crystal, space group, method, effective mass of electrons [m₀]
C8H6ClN, P-1, ML-r²SCAN+rVV10, 5.1
Ca2SnBr6, P-31m, ML-r²SCAN+rVV10, 1.05
Cs3LaAc2S6, C2/m, ML-r²SCAN+rVV10, 0.58
Si6As3PO18, P21/c, ML-DFT-r2SCAN, 1.91
Ga3Sb5O12, I-43m, ML-DFT-r2SCAN, 2.06
TlFe5Mo3O17, P-1, ML-r²SCAN+U, 15.6
SnBiF6, C2/c, ML-r²SCAN+U, 1.35
SrMg2F6, P-31m, ML-DFT-r2SCAN, 0.55
Li2Sr6Pb3(P4O13)2(P2O7)2, P-1, ML-DFT-r2SCAN, 3.0
Mg4Ag8Sn3GeTe16, P-1, ML-DFT-r2SCAN, 0.220
Pd2Ta2O7, C2/c, ML-DFT-r2SCAN, 0.97
AsHS2, Pna2_1, ML-DFT-r2SCAN, 1.34
Ca2GaVO6, P21/c, ML-DFT-r2SCAN, 2.40
C9H13Ge, P-1, ML-r²SCAN+rVV10, 2.8
K4GeSe4, P-43n, ML-r²SCAN+rVV10, 0.61
C16H14ClFO4, P-1, ML-r²SCAN+rVV10, 8.9
MnV2O6·4H2O, C2/c, ML-r²SCAN+U, 8.2
LiSiF5, C2/c, ML-DFT-r2SCAN, 0.67
C6H15BrN2O4, P21, ML-r²SCAN+rVV10, 4.7
C12H19BO4, P-1, ML-r²SCAN+rVV10, 7.0
CaAlH5, Pna2_1, ML-DFT-r2SCAN, 0.71
CsLuSc4Zr2N8, R-3m, ML-DFT-r2SCAN, 0.37
Li2Ge2MgO6, C2/m, ML-DFT-r2SCAN, 0.46
Ca3MgBr8, R-3m, ML-r²SCAN+rVV10, 0.56
Cl13H8Br3HgN2Mg, Pc, ML-r²SCAN+rVV10, 3.4
Pr2(B2O4)3·6H2O, P2_1/c, ML-r²SCAN+rVV10, 0.66
K2Na(O2)4, P-1, ML-DFT-r2SCAN, 5.7
CuNiGeO4, Imma, ML-r²SCAN+U, 3.2
LiSc2Au, F-43m, "ML-HSE06 with spin-orbit coupling where it matters, over all directions", 0.96
B2P2O7F2, R3m, ML-DFT-r2SCAN, 0.61
NiMn5(PO4)6, R3, ML-r²SCAN+U, 2.14
C28H22Cl2CuW6O2S2, P-1, ML-r²SCAN+rVV10, 7.3